Estimated by a model fitted to DFT

{"formula": "Pbcm TlF (100) with an I-4 ZnGa2S4 (100) overlayer", "xc": "ML-r²SCAN+rVV10", "work of separation [J m⁻²]": 0.22}
{"formula": "Pnma PrScO3 (101) with an I-42m Cu2CdGeSe4 (001) overlayer", "xc": "ML-r²SCAN+rVV10", "work of separation [J m⁻²]": 1.07}
{"formula": "P63/mmc CuS (0001) with an I4/mmm Pa (110) overlayer", "xc": "ML-r²SCAN+rVV10", "work of separation [J m⁻²]": 4.67}
{"formula": "Pb (001) on Al-terminated Ti3AlC2 (0001) (312 MAX type)", "xc": "ML-r²SCAN+rVV10", "remark": "this method has passed no lab check, and failed one on pairs that react", "work of separation [J m⁻²]": 1.23}
{"formula": "P31c Si3N4 (10-10) with a Cc Cu2GeSe3 (010) overlayer", "xc": "ML-r²SCAN+rVV10", "work of separation [J m⁻²]": 1.24}
{"formula": "Pm-3m KZnF3(100) on I-42d CuPN2(101)", "xc": "ML-r²SCAN+rVV10", "work of separation [J m⁻²]": 0.99}
{"formula": "I-42d AgInTe2 (001) with an I4/mcm Hf2Si (001) overlayer", "xc": "ML-r²SCAN+rVV10", "remark": "this method failed a lab check: work of separation", "work of separation [J m⁻²]": 2.55}
{"formula": "R-3 ZnGeO3 (0001) with a P-6m2 MoP (0001) overlayer", "xc": "ML-r²SCAN+rVV10", "remark": "this method failed a lab check: work of separation", "work of separation [J m⁻²]": 1.73}
{"formula": "Pm-3m HoRh(111) on P-3m1 Tm2O2S(0001)", "xc": "ML-r²SCAN+rVV10", "remark": "this method failed a lab check: work of separation", "work of separation [J m⁻²]": 1.83}
{"formula": "F-43m ZnSe (110) with a C2/m Pt3Si (11-1) overlayer", "xc": "ML-r²SCAN+rVV10", "remark": "this method failed a lab check: work of separation", "work of separation [J m⁻²]": 1.23}
{"formula": "I4/mcm BaTe2 (112) with a Pnma Sr3SiO (100) overlayer", "xc": "ML-r²SCAN+rVV10", "work of separation [J m⁻²]": 1.18}
{"formula": "Fm-3m TaC (100) with a P63/mmc Zr (10-11) overlayer", "xc": "ML-r²SCAN+rVV10", "work of separation [J m⁻²]": 3.82}
{"formula": "La (111) on MgWO4 (−111) (wolframite type)", "xc": "ML-r²SCAN+rVV10", "remark": "this method failed a lab check: a work of adhesion's change between two substrates", "work of separation [J m⁻²]": 1.74}
{"formula": "Pbcn FeAl3Si2 (001) with a Cmcm ScSi (010) overlayer", "xc": "ML-r²SCAN+rVV10", "work of separation [J m⁻²]": 2.34}
{"formula": "Zr (0001) on B-terminated MgB2 (10−14) (aluminium diboride type)", "xc": "ML-r²SCAN+rVV10", "remark": "this method has passed no lab check, and failed one on pairs that react", "work of separation [J m⁻²]": 3.55}
{"formula": "Sc(0001) on SiC(110) (zinc blende structure)", "xc": "ML-r²SCAN+rVV10", "remark": "this method failed its lab check", "work of separation [J m⁻²]": 4.06}
{"formula": "Pm-3m CoAl (110) with an I-4 Zr3Te (101) overlayer", "xc": "ML-r²SCAN+rVV10", "work of separation [J m⁻²]": 2.68}
{"formula": "Fm-3m NaH (100) with a F-43m BN (110) overlayer", "xc": "ML-r²SCAN+rVV10", "work of separation [J m⁻²]": 0.52}
{"formula": "I4/mmm Ba2SnO4 (001) with a Fm-3m Ag (111) overlayer", "xc": "ML-r²SCAN+rVV10", "remark": "this method failed a lab check: work of separation", "work of separation [J m⁻²]": 0.56}
{"formula": "Aea2 Si2CN4(100) on P-3m1 BaMg2Sb2(0001)", "xc": "ML-r²SCAN+rVV10", "work of separation [J m⁻²]": 1.2}
{"formula": "Pm-3m NbIr3 (111) with an I4/mcm CuAl2 (110) overlayer", "xc": "ML-r²SCAN+rVV10", "work of separation [J m⁻²]": 4.64}
{"formula": "Pt(111) on SiO2(110) (rutile structure)", "xc": "ML-r²SCAN+rVV10", "remark": "this method failed a lab check: a work of adhesion's change between two substrates", "work of separation [J m⁻²]": 0.73}
{"formula": "P6422 TaSi2(0001) on Pm-3m HfRu(111)", "xc": "ML-r²SCAN+rVV10", "work of separation [J m⁻²]": 5.06}
{"formula": "Pm-3n Nb3Sn(110) on Fm-3m NdTe(100)", "xc": "ML-r²SCAN+rVV10", "work of separation [J m⁻²]": 2.16}